Approximate values from a learned model for possibly hypothetical materials

* Ba2Ca5Zn2W3N12 in I-42m: ML-r2SCAN reflectance below the gap 0.16
* KNaMnO₂ in Cccm: ML-r²SCAN+U and HSE06 reflectance below the gap 0.08
* MgInO₂ in P-4m2: ML-r²SCAN and r²SCAN+rVV10 reflectance below the gap 0.15
* FeV(As2O7)2 in P1: ML-r²SCAN+U and HSE06 reflectance below the gap 0.10
* SbBi2O4I in P4/mmm: ML-r2SCAN reflectance below the gap 0.21
* Na₄Sr₃Ge₂N₆ in C2/m: ML-HSE06 reflectance below the gap 0.13
* K₂TiTeO₆ in R3: ML-r2SCAN reflectance below the gap 0.09
* Ca₂Al₃O₈ in P6₃: ML-HSE06 reflectance below the gap 0.062
* PdF4 in P42/m: ML-r2SCAN reflectance below the gap 0.10
* FeP₂ThO₈ in C2/m: ML-HSE06 reflectance below the gap 0.08
* TiZnO3 in R-3: ML-HSE06 reflectance below the gap 0.14
* KLiSiGeO₅ in P2₁/c: ML-HSE06 reflectance below the gap 0.051
* GaGeAsSe in P3m1: ML-HSE06 reflectance below the gap 0.25
* SrCaNpCu₂S₅ in Cmcm: ML-HSE06 reflectance below the gap 0.19
* MgGa2PtO6 in Pnma: ML-HSE06 reflectance below the gap 0.13
* K2RbGaP2 in P63mc: ML-r²SCAN and r²SCAN+rVV10 reflectance below the gap 0.17
* YInGa₂S₆ in I4₁/a: ML-r²SCAN and r²SCAN+rVV10 reflectance below the gap 0.18
* LuTiF₆ in R-3: ML-r²SCAN+U and HSE06 reflectance below the gap 0.032
* Sr₃BCNBr₂ in Pnma: ML-HSE06 reflectance below the gap 0.11
* NaNb₃O₈ in P2₁/c: ML-HSE06 reflectance below the gap 0.13
* ordered SrCaCdI₅.₂₅Br₀.₇₅ in P312: ML-r²SCAN+U and HSE06 reflectance below the gap 0.10
* U₂InAg₇Sb₂O₁₆ in I4/mmm: ML-r2SCAN reflectance below the gap 0.16
* GaGe₂Si₄As in R3m: ML-r²SCAN and r²SCAN+rVV10 reflectance below the gap 0.31
* SrBeCd₂S₄ in I-42m: ML-HSE06 reflectance below the gap 0.15
* Ba₅CaSe₆ in C2/m: ML-r²SCAN and r²SCAN+rVV10 reflectance below the gap 0.14
* GeC in P6₃mc: ML-r2SCAN reflectance below the gap 0.21
* FeAu₂F₈ in P2₁/c: ML-HSE06 reflectance below the gap 0.07
* Al2NP in P-4m2: ML-r²SCAN and r²SCAN+rVV10 reflectance below the gap 0.19
* ordered Sr₅Mg₄Te₈.₅Se₀.₅ in P-3m1: ML-HSE06 reflectance below the gap 0.16
* Ba4CaZr5O15 in Cmmm: ML-HSE06 reflectance below the gap 0.12
* Pb(HF₂)₂ in Fddd: ML-r2SCAN reflectance below the gap 0.054
* CdBi₂O₄ in I4₁: ML-r2SCAN reflectance below the gap 0.15